A machine-learned model estimated all of the following values to approximate the stated functional; they are not calculations or measurements. Some random noise has been added.

For S occupying one Si site at the amorphous Ga0.9Al0.1O1.5/Si(001) interface (remark: an idealized interface; a learned potential made the glass), the segregation energy (dopant energy at the best interface site minus that inside the semiconductor) at the ML-estimated r2SCAN level of theory is -1.5 eV.
Checked the ML-estimated r2SCAN relaxed work of separation for the Pd(111)/HfO2(210) (polar orthorhombic hafnia structure) boundary decorated with S at an areal density of 14.0 nm^-2 (remark: not checked against measurements) and got 0.2 J/m2.
For the In-on-Hf substitution and one C atom in place of a host Hf atom on neighbouring sites in HfO2 (Pca21), the pairing energy (isolated neutral defects minus neutral pair, positive if bound) expected from ML-estimated HSE06 is 0.81 eV.
System: an interface holding Ti at 1.8 atoms per nm² between Mo(110) and Mo2N(001) (anti-anatase structure) (remark: not checked against measurements); functional: ML-estimated r2SCAN; work of separation: 3.63 J/m².
